# Predictions of a model fitted to DFT for materials that may not exist

According to ML-r²SCAN+rVV10, BN(110) (F4̄3m) with a Pm(0001) (P6₃/mmc) overlayer has a shortest distance across of 2.4 Å.
According to ML-r²SCAN, a neutral vacancy on the silicon sublattice in Mo₅Si₃ (I4/mcm, No. 140) (Si-rich limit) has a change of net moment of 0.0 μB.
According to ML-r²SCAN, Gd₆MgSc (I4/mmm, No. 139) has a width of hyperbolic range of 0.00 eV.
At the ML-r²SCAN level, Ag₂As₂BaMg (P3̄m1, No. 164) shows a r2SCAN gap without the coupling of 0.2 eV.
According to ML-r²SCAN, As₄K₉Na₃ (P6₃/mmc, No. 194) has an isochoric specific heat at 298 K of 0.54 J/(g K).
At the ML-r²SCAN + SOC level, InLiO₅Si (C2/c, No. 15) shows a conduction spin splitting of 0 meV.
At the ML-r²SCAN level, H₂LiO₃P (Pna2₁, No. 33) shows an elastic constant (C66) of 15 GPa.
At the ML-r²SCAN+U level, CrMg₁₄MnO₁₆ (Pmmm, No. 47) (at a temperature of 300 K) shows a lattice thermal conductivity of 21 W/(m K).